Zn(0001) bonded to OsB2(210) (ruthenium diboride type) by ML-r2SCAN+rVV10 (remark: this method failed a lab check) → work of separation 2.0 J m⁻²
Sc2MnH6 (space group Fm-3m) by ML-r2SCAN meta-GGA → predicted energy band gap 0.0 eV
Pm-3m Ti3AlN(100)/R3m InSe(0001) interface by ML-r2SCAN+rVV10 with HSE06 band edges (remark: this method failed a lab check) → ΦBn 0.6 eV
P63/mmc Co(0001)/Immm RbO(011) interface by ML-r2SCAN+rVV10 (remark: this method failed a lab check) → work of separation 0.6 J m⁻²